Approximate values: calculated results with some random noise added.

The entry for substitutional Te on the As or P site at the In0.5Al0.5As/InP(001) heterointerface (1.43×10¹⁴ per cm²) records the approximate r²SCAN segregation energy from bulk InP as -0.05 eV.
[approximate r²SCAN] The segregation energy from bulk InP for substitutional Sc on the Al or In site at the In0.5Al0.5As/InP(001) heterointerface (0.72×10¹⁴ per cm²) is 0.02 eV.
System: substitutional Te on the As or P site at the In0.5Al0.5As/InP(001) heterointerface (1.43×10¹⁴ per cm²); functional: approximate HSE06; segregation energy from bulk InP: about -0.03 eV.
The segregation energy from bulk Si0.25Ge0.75 obtained with approximate r²SCAN for substitutional Sn on Ge or Si sites at the Ge/Si0.25Ge0.75(001) interface (1.59×10¹⁴ per cm²) (remark: the alloy is an ordered stand-in) is about -0.02 eV.
System: the Ge/Si0.25Ge0.75(001) heterojunction with Cl incorporated interstitially at the interface (0.79×10¹⁴ per cm²) (remark: another sort of site lies lower; the alloy is an ordered stand-in); functional: approximate r²SCAN; energy of segregation from the germanium interior to the interface: -0.10 eV.
The approximate r²SCAN value of the energy of segregation from the silicon interior to the interface for Pb in place of Ge or Si at the interface of Si0.5Ge0.5 on Si(001) (0.84×10¹⁴ per cm²) (remark: the alloy is an ordered stand-in) is about -0.03 eV.
In the case of Zn in place of Ge or Si at the interface of Ge on Si(001) (1.69×10¹⁴ per cm²), the energy of segregation from the silicon interior to the interface from approximate HSE06 is -0.93 eV.
With exchange and correlation described by approximate HSE06, the segregation energy from bulk In0.5Al0.5P for tin incorporated on aluminum, gallium or indium sites at the interface between In0.5Al0.5P and the In0.5Ga0.5P(001) substrate (1.55×10¹⁴ per cm²) is about -0.03 eV.
Using approximate r²SCAN, we find that the segregation energy from bulk In0.5Al0.5As for Zn in place of Al, Ga or In at the interface of In0.5Al0.5As on In0.5Ga0.5As(001) (0.72×10¹⁴ per cm²) is -0.23 eV.
The value we adopt for the approximate HSE06 segregation energy from bulk In0.5Ga0.5As of N in place of As at the interface of In0.5Al0.5As on In0.5Ga0.5As(001) (1.44×10¹⁴ per cm²) is -0.7 eV.
Note that the approximate r²SCAN energy of segregation from the germanium interior to the interface for an interstitial Na atom at the Si0.5Ge0.5-on-Ge(001) interface (0.78×10¹⁴ per cm²) (remark: the alloy is an ordered stand-in) is about -0.06 eV.
For the Na interstitial at the interface between Ge and the Si(001) substrate (1.69×10¹⁴ per cm²), approximate r²SCAN gives the energy of segregation from the germanium interior to the interface as -0.08 eV.
Within the approximate HSE06 approximation, the segregation energy from bulk In0.5Ga0.5As for substitutional Sn on the Ga or In site at the In0.5Ga0.5As/InP(001) heterointerface (1.43×10¹⁴ per cm²) takes the value about 0.02 eV.
Going by approximate r²SCAN, the segregation energy from bulk Si0.5Ge0.5 for an interstitial Cu atom at the Si0.5Ge0.5-on-Si(001) interface (1.69×10¹⁴ per cm²) (remark: another sort of site lies lower; the alloy is an ordered stand-in) should be about -0.32 eV.
In the approximate HSE06 description of S_As at the Al0.5Ga0.5As/GaAs(001) interface (1.56×10¹⁴ per cm²), the segregation energy from bulk GaAs is about -0.13 eV.
For boron occupying germanium or silicon sites at the interface of silicon grown on (001)-oriented Si0.75Ge0.25 (1.66×10¹⁴ per cm²) (remark: the alloy is an ordered stand-in), the energy of segregation from the silicon interior to the interface at the approximate HSE06 level of theory is about -0.10 eV.
[approximate HSE06] The energy of segregation from the germanium interior to the interface for In_Ge at the GaAs/Ge(001) heterointerface (1.55×10¹⁴ per cm²) is -0.70 eV.
The energy of segregation from the germanium interior to the interface obtained with approximate HSE06 for C in place of Ge or Si at the interface of Ge on Si(111) (1.95×10¹⁴ per cm²) is -0.21 eV.
